Estimates for ideal, clean interfaces

C11b TaNi2(110)/trigonal Pr2O2S(0001) interface by ML-predicted r2SCAN+rVV10 (remark: this method failed a lab check: work of separation) → work per unit area to separate the interface into two free surfaces 1.76 J/m²
hexagonal Mo2GaC(0001)/A15 Cr3Si(111) interface by ML-predicted r2SCAN+rVV10 → work per unit area to separate the interface into two free surfaces 5.66 J/m²
hexagonal MoP(10-11)/orthorhombic CsS(011) interface by ML-predicted r2SCAN+rVV10 (remark: this method failed a lab check: work of separation) → work per unit area to separate the interface into two free surfaces 0.72 J/m²
tetragonal PrOBr(001)/half-Heusler YNiSb(100) interface by ML-predicted r2SCAN+rVV10 → work per unit area to separate the interface into two free surfaces 0.51 J/m²
I4/mmm NbPd3(112) on Immm Na2PtO2(011) by ML-predicted r2SCAN+rVV10 (remark: this method failed a lab check: work of separation) → work per unit area to separate the interface into two free surfaces 0.96 J/m²
CaCu5-type ThIr5(0001)/rutile-type IrO2(110) interface by ML-predicted r2SCAN+rVV10 → work per unit area to separate the interface into two free surfaces 3.43 J/m²
fcc Cu(110)/cubic YZn(111) interface by ML-predicted r2SCAN+rVV10 → work per unit area to separate the interface into two free surfaces 3.05 J/m²
tetragonal MoSi2(001)/cubic BaS(100) interface by ML-predicted r2SCAN+rVV10 (remark: this method failed a lab check: work of separation) → work per unit area to separate the interface into two free surfaces 0.74 J/m²
P63/mmc YSF(0001) on Fm-3m SrCl2(110) by ML-predicted r2SCAN+rVV10 → work per unit area to separate the interface into two free surfaces 0.69 J/m²
trigonal Pr2O2Se(01-11)/orthorhombic LaAsTe(001) interface by ML-predicted r2SCAN+rVV10 → work per unit area to separate the interface into two free surfaces 1.03 J/m²
Pm-3m TmIn3(100) on I-4 ZnGa2S4(100) by ML-predicted r2SCAN+rVV10 (remark: this method failed a lab check: work of separation) → work per unit area to separate the interface into two free surfaces 1.21 J/m²
full-Heusler Co2FeAl(110)/orthorhombic Sr2Ta2O7(010) interface by ML-predicted r2SCAN+rVV10 (remark: this method failed a lab check: work of separation) → work per unit area to separate the interface into two free surfaces 0.76 J/m²
Mg(0001) in contact with OsB2(210) by ML-predicted r2SCAN+rVV10 (remark: this method has passed no lab check, and failed one on pairs that react) → reversible work per unit area to separate the interface into two free surfaces 2.43 J/m²
I4/mmm MoSi2(001) on P6/mmm YB2(10-11) by ML-predicted r2SCAN+rVV10 → work per unit area to separate the interface into two free surfaces 2.73 J/m²
rhombohedral Bi(0001)/tetragonal TeO2(110) interface by ML-predicted r2SCAN+rVV10 (remark: this method failed a lab check: work of separation) → work per unit area to separate the interface into two free surfaces 0.33 J/m²
I4/mmm WSi2(001) on Pm-3n V3Si(100) by ML-predicted r2SCAN+rVV10 → work per unit area to separate the interface into two free surfaces 4.59 J/m²